Estimated by a model fitted to DFT

Q: What does ML-HSE06 hybrid DFT give for a substitutional Li impurity at the Hf site paired with a substitutional Ti impurity at the Hf site in baddeleyite-type HfO2?
A: The binding energy (positive if they attract) (Li_Hf(-3) + Ti_Hf(0) → Li_Hf–Ti_Hf(-3)) is 0.41 eV.

Q: What does ML-r2SCAN meta-GGA give for Nb migration by the interstitial mechanism in SiC (P63mc) (4H, charge -1)?
A: The migration barrier is 2.44 eV.